Properties predicted by machine learning for possibly hypothetical materials

[ML-r2SCAN+U] GaCO3 (10-10) (R-3c, #167), from the bulk band edges: ionization energy = 8.14 eV
[ML-r2SCAN+U] Rb2Al2V6NiO20 (10-14) (R-3, #148), from the bulk band edges: ionization energy = 7.73 eV
[ML-r2SCAN+rVV10] MgZnO2 (P-4m2), (112) surface, from the bulk band edges: ionization energy = 6.05 eV
[ML-HSE06] V2O5 (0 1 0) (C2/c, #15), from the bulk band edges: ionization energy = 8.87 eV
[ML-HSE06] AgCe2(AsO4)3 (10-14) (R-3c, #167), from the bulk band edges: ionization energy = 7.90 eV
[ML-HSE06] CdZn4S5 (P63mc), (11-20) surface, from the bulk band edges: ionization energy = 6.56 eV
[ML-r2SCAN] Sb2P2S6 (0 1 0) (Pc, #7), from the bulk band edges: ionization energy = 6.21 eV
[ML-r2SCAN+rVV10] Dy3CrS6 (0 1 0) (Pnnm, #58), from the bulk band edges (remark: 4f levels left out): ionization energy = 5.54 eV
[ML-HSE06] NaLi3V3Ag2H3O12 (1 -2 1) (P-1, #2), from the bulk band edges: ionization energy = 6.64 eV
[ML-HSE06] CaC2 (1 0 -1) (C2/c, #15), from the bulk band edges: ionization energy = 6.05 eV
[ML-r2SCAN] K2LiInF6 (01-18) (R-3m, #166), from the bulk band edges: ionization energy = 8.87 eV
[ML-r2SCAN] Sr2PdGeO6 (0 0 1) (P1, #1), from the bulk band edges: ionization energy = 4.64 eV
[ML-r2SCAN] orthorhombic perovskite NdLuO3 (0 0 1), from the bulk band edges (remark: 4f levels left out): ionization energy = 5.40 eV
[ML-HSE06] ScCrS3 (0 0 1) (Pnma, #62), from the bulk band edges: ionization energy = 6.50 eV
[ML-r2SCAN+rVV10] InScSe3 (P21/m), (10-2) surface, from the bulk band edges: ionization energy = 6.01 eV
[ML-HSE06] Ga2Te3 (Cc), (10-1) surface, from the bulk band edges: ionization energy = 5.32 eV
[ML-HSE06] Gd3GaO6 (Cmc21), (110) surface, from the bulk band edges: ionization energy = 6.07 eV
[ML-r2SCAN] Li4As2O7 (0 1 -1) (P-1, #2), from the bulk band edges: ionization energy = 7.26 eV
[ML-r2SCAN+rVV10] Na2NbCu3Si2S9 (1 0 0) (P-1, #2), from the bulk band edges: ionization energy = 5.06 eV
[ML-HSE06] CaGeF6 (0001) (R-3, #148), from the bulk band edges: ionization energy = 11.65 eV
[ML-HSE06] TiFeO3 (0001) (R-3, #148), from the bulk band edges: ionization energy = 4.81 eV
[ML-HSE06] KHgP2S7 (0 0 1) (C2, #5), from the bulk band edges: ionization energy = 5.81 eV
[ML-HSE06] SrNaSb (2 0 1) (Pnma, #62), from the bulk band edges: ionization energy = 3.41 eV
[ML-HSE06] CuZrSbO5 (Cmc21), (100) surface, from the bulk band edges: ionization energy = 5.68 eV
[ML-HSE06] Si4H14F2N2O10P2Pu2 (1 0 0) (P-1, #2), from the bulk band edges: ionization energy = 6.79 eV
[ML-r2SCAN] BaGe(AsS4)2 (1 0 0) (C2/m, #12), from the bulk band edges: ionization energy = 6.39 eV
[ML-r2SCAN] K2PbF4 (Pbam), (111) surface, from the bulk band edges: ionization energy = 5.38 eV
[ML-r2SCAN] BaTiO3 (2 1 1) (Imma, #74), from the bulk band edges: ionization energy = 6.12 eV
[ML-r2SCAN] Gd2NbO5 (1 0 1) (Pnma, #62), from the bulk band edges: ionization energy = 3.21 eV
[ML-r2SCAN+rVV10] Ba2ErF7 (0 2 1) (P2, #3), from the bulk band edges (remark: 4f levels left out): ionization energy = 8.31 eV
[ML-HSE06] MgInAlO4 (1 1 0) (P4122, #91), from the bulk band edges: ionization energy = 7.06 eV
[ML-HSE06] V(AsO4)F (2 0 -1) (C2/c, #15), from the bulk band edges: ionization energy = 9.71 eV